Calculated results with some random noise added

compound	space group	system	method	binding energy of the complex for (Al_Ga-Si_Ga)^{•} from Al_Ga^{×} + Si_Ga^{•} (positive means attraction) [eV]
InGaZnO4	P2/m	silicon-aluminum pair (Si_Ga–Al_Ga), an ordered alloy	approximate HSE06	-0.1